# Output of a DFT surrogate for known or invented materials

## NbRu3 [P-6m2]
ML-DFT-r2SCAN results
remark: without LO-TO splitting
top zone-centre optical mode: 229 1/cm

## Rb3TiZnSe3S2 [Fmmm]
ML-r2SCAN+rVV10 results
remark: without LO-TO splitting
top zone-centre optical mode: 474 1/cm

## Sc18Mo2TeO36 [P-3]
ML-DFT-r2SCAN results
remark: without LO-TO splitting
top zone-centre optical mode: 789 1/cm

## ErCuW2O8 [P-1]
ML-DFT-r2SCAN results
remark: without LO-TO splitting
top zone-centre optical mode: 923 1/cm

## Si31P2Se31S32 [P1]
ML-DFT-r2SCAN results
remark: without LO-TO splitting
top zone-centre optical mode: 639 1/cm

## Cu4PbP10 [C2/m]
ML-DFT-r2SCAN results
remark: without LO-TO splitting
top zone-centre optical mode: 495 1/cm

## KBe4SbO7 [P63mc]
ML-DFT-r2SCAN results
remark: without LO-TO splitting
top zone-centre optical mode: 970 1/cm

## CaP2O6 (calcium metaphosphate) [C222]
ML-DFT-r2SCAN results
remark: without LO-TO splitting
top zone-centre optical mode: 1277 1/cm

## MnGa2S4 (manganese thiogallate) [I-42m]
ML-DFT-r2SCAN results
remark: without LO-TO splitting
top zone-centre optical mode: 370 1/cm

## Ca2Ta2O7 (calcium pyrotantalate) [Cmc21]
ML-PBE0 results
remark: without LO-TO splitting
top zone-centre optical mode: 920 1/cm

## NiHfS3 [Pnma]
ML-r2SCAN+rVV10 results
remark: without LO-TO splitting
top zone-centre optical mode: 384 1/cm

## Ag3SbSe4 [Pmn21]
ML-DFT-r2SCAN results
remark: without LO-TO splitting
top zone-centre optical mode: 233 1/cm